A machine-learned model estimated all of the following values to approximate the stated functional; they are not calculations or measurements. Some random noise has been added.

Here the interstitial-to-cluster binding energy for a cluster of four Al substituted next to a vacancy in Si (Fd-3m) with one Hf atom in an interstitial position attached (remark: all defects neutral) is given by surrogate HSE06 as 1.4 eV.
Entry for MgF2(100) (rutile structure) coated with Cu(111), with 9.5e14 B atoms per square centimetre at the boundary (remark: this method failed a lab check: a work of adhesion's change between two substrates): surrogate r2SCAN+rVV10 relaxed adhesion energy (work per area to split the interface, minimized over which surface keeps the impurity) = about 0.31 J/m2.
Using surrogate HSE06, we find that the pair binding energy (energy of the isolated neutral defects minus that of the neutral pair) for a pair of adjacent defects in zinc-blende AlAs comprising the O-on-As substitution and the Au_Al substitutional defect is about 2.1 eV.
With the surrogate HSE06 functional, the binding energy (cost of moving the two defects far apart, all species neutral) for Fe occupying one Si site paired with one S atom in place of a host Ge atom at nearest-neighbour distance in SiGe, ordered as zinc blende (the real alloy is random) works out to 2.3 eV.
Going by surrogate HSE06, the neutral complex binding energy for the Ba_Al substitutional defect and the Cl_O substitutional defect in adjacent positions in the α-Al2O3 lattice should be about 6.2 eV.
The surrogate HSE06 data give the pairwise binding energy for Al on the Ge sublattice directly beside one F atom in an interstitial position in SiGe, ordered as zinc blende (the real alloy is random) (remark: all defects neutral) as 1.3 eV.
For B at an interstitial site at the interface that Si(111) forms with PdGa (remark: an idealized interface), the energy of segregation (dopant at the optimal interface site minus dopant in the semiconductor) expected from surrogate r2SCAN is -2.8 eV.
Method: surrogate HSE06; property: defect-pair binding energy (all species neutral, positive for attraction); structure: the nearest-neighbour pair of substitutional In and the Mo_Ge substitutional defect in Ge; value: -0.1 eV.
The segregation energy (best interface site versus semiconductor bulk, negative values favour pile-up) that surrogate r2SCAN assigns to an extra Zr atom between lattice sites at the boundary between Si(111) and a film of PdGe (remark: an idealized interface) is -1.6 eV.
Within surrogate HSE06, the neutral-pair binding energy for vanadium on the Si sublattice in the first coordination shell of one C atom in an interstitial position in SiGe, ordered as zinc blende (the real alloy is random) comes to 2.54 eV.
The relaxed work of separation (cost per unit area of detaching the film, with the impurity on the more favourable face) obtained with surrogate r2SCAN+rVV10 for Ag(111) in contact with Ti-ended Ti2SC(0001) (211 MAX structure) across an interface containing a sheet density of 8.1e14 Mg atoms per cm² (remark: this method has passed no lab check, and failed one on pairs that react) is about 2.4 J/m².
The surrogate HSE06 incremental binding energy (separate cluster and interstitial minus the combined complex, all neutral) for the C interstitial attached to the As4V cluster in silicon is -0.08 eV.
The short answer is that the surrogate HSE06 pair dissociation energy (energy needed to split the neutral pair into isolated neutral defects) for the first-neighbour pair formed by Mn at a site normally held by Ge and one vanadium atom in an interstitial position in Ge (Fd-3m) is 2.96 eV.
For the vacancy-centred C3BiV cluster in Si (Fd-3m), we find the surrogate HSE06 total association energy (energy released when the vacancy and all dopants come together, all species neutral) to be 3.79 eV.
Going by surrogate r2SCAN, the segregation energy (best interface site versus semiconductor bulk, negative values favour pile-up) for the Co_i defect at the WGe2 (MoSi2 type)/Si(111) interface (remark: an idealized interface) should be -1.89 eV.
For the binding energy for the defect formed when the S monovacancy captures an added F atom on top of the layer in monolayer MoS2 (remark: all defects neutral), the surrogate HSE06 value is about 3.8 eV.
